Values estimated by a neural network for materials that may not exist.

Hf₀.₆B₀.₄O₁.₈ in contact with GaN; ML-r2SCAN with hybrid band edges (remark: a learned potential made the glass; this method failed a lab check); electron barrier 2.59 eV
Ta₀.₈Ti₀.₂O₂.₄ in contact with 4H-SiC; ML-r2SCAN with hybrid band edges (remark: a learned potential made the glass; this method failed a lab check); electron barrier 0.19 eV